# Predictions of a model fitted to DFT for known or invented materials

formula & symmetry & system & theory & remark & result \\
\hline
triclinic LaBiSbO6 & P-1, triclinic & - & ML-r2SCAN+rVV10 & - & formation energy -2.1 eV per atom \\
bilayer InNbS4 & - & - & ML-r2SCAN+rVV10 & this method failed a lab check & work of separation 0.29 J/m² \\
MgHgSi2Sb4 & I-4 & - & ML-r2SCAN & - & mean lattice thermal conductivity with one isotope of each element at 300 K by the Boltzmann equation in r2SCAN 2.6 W/(m K) \\
tetragonal Rb2OsI5Cl & I4mm, tetragonal & - & ML-r2SCAN+rVV10 & - & electron effective mass 4 electron masses \\
ZnInAsSe & R3m & (11-20) surface & ML-r2SCAN+rVV10 & - & surface energy 0.6 J/m² \\
Sr2Hf3GaBrO10 & P4/nmm & - & ML-r2SCAN+rVV10 & - & predicted band gap 2.2 eV \\
rhombohedral Y3Cu3Si & R3m, rhombohedral & - & ML-r2SCAN & - & predicted band gap 0.0 eV \\
amorphous Ni61Mo23B16 alloy (density 2.943 g/cm³) & - & - & ML-r2SCAN+rVV10 & a learned potential made the glass & formation energy 0.3 eV/atom \\
film of Mo3Mn on amorphous alumina, interfacial oxygen 2 nm⁻² & - & - & ML-r2SCAN & a learned potential made the glass; this method failed a lab check & effective work function 4.2 eV \\
Sr13AlSb4Rh3 & P-62m & - & ML-r2SCAN, quasi-harmonic to first order & - & mean linear thermal expansion at 300 K by r2SCAN 16 10⁻⁶/K \\
Gd3FeO6 & Cmc21 & (130) surface & ML-r2SCAN & - & adsorption energy of NH3 by r2SCAN -1.2 eV \\
orthorhombic KSr2TlO5 & Immm, orthorhombic & (011) facet & ML-r2SCAN & - & ionization energy 3.8 eV \\
cubic Sc6NbAl & Pm-3, cubic & - & ML-r2SCAN & - & shear modulus 32 GPa \\
Mg4Ga6Te13 & I-43m & - & ML-HSE06+D3 & - & predicted band gap 1.8 eV \\
orthorhombic YMnO2(BO3) & Pmmn, orthorhombic & - & ML-r2SCAN+U and HSE06 & - & electronic permittivity 4.6 \\
cubic tantalum metal & Im-3m, cubic & dilute Bi impurity & ML-r2SCAN & - & heat of solution from its element 0.7 eV \\
a-As79Ge11Se8Si2 & - & - & an ML model of a learned potential & - & density 4.6 g/cm³ \\
orthorhombic Pu2CdGe2Se9 & Cmcm, orthorhombic & - & ML-rev-vdW-DF2 & - & predicted band gap 0.0 eV \\
rhombohedral ZnAlAsSe & R3m, rhombohedral & tin-for-arsenic substitution & an ML model of the study of a defect (r2SCAN, against HSE06's band edges, with one trapped carrier's self-interaction removed) & further charges may be stable & defect's formation energy in mid-gap, under the growth that favours it 1.5 eV \\
monoclinic CrRb2F5 & C2/c, monoclinic & - & ML-r2SCAN & - & electron effective mass 10 electron masses \\
rhombohedral NaPb4LaSe6 & R-3m, rhombohedral & - & ML-r2SCAN+rVV10 & - & formation energy -1.1 eV per atom \\
monoclinic Ga2MgNiO6 & P2_1/c, monoclinic & - & ML-r2SCAN & - & predicted band gap 1.5 eV \\
orthorhombic barium hexafluoridorhodate(IV) & Ima2, orthorhombic & - & ML-r2SCAN & - & bulk modulus 46 GPa \\
monoclinic MgNO4·H2O & C2/c, monoclinic & - & ML-r2SCAN & - & formation energy -1.2 eV per atom \\